ML estimates for materials that may not exist:

ML-r2SCAN+rVV10 with HSE06 band edges run on I4/mmm SnF4(001) on I-4 ZnIn2Te4(100) finished: ΔEv (film relative to the substrate) = -5.18 eV
ML-r2SCAN+rVV10 run on K2MgCd2Te4 (space group Ibam), (101) surface finished: surface energy = 0.35 J m-2
ML-r2SCAN+rVV10 run on Nb(C6H4O3N)(SO4)·2H2O (space group P-1) finished: estimated band gap = 2.61 eV
ML-DFT-r2SCAN run on orthorhombic BMg2O5Sc (space group Pbam), B–Sc antisite pair, charge: 0 finished: swap energy ΔE_swap for two nearby atoms = 3.52 eV
ML-DFT-r2SCAN run on Ga7Zr(BF4)8 (space group P1), (1-31) surface finished: surface energy = 0.07 J m-2
ML-DFT-r2SCAN run on orthorhombic OTh3 (space group Cmmm), (010) slab finished: surface energy = 1.08 J m-2
ML-r2SCAN with HSE06 band edges run on Na2TaVO6 (space group R3), V on Ta's site (remark: further charges may be stable) finished: ε(0/-1) − Ev = 2.80 eV
ML-DFT-r2SCAN run on triclinic Se5Ti2 (space group P1) finished: estimated band gap = 0.15 eV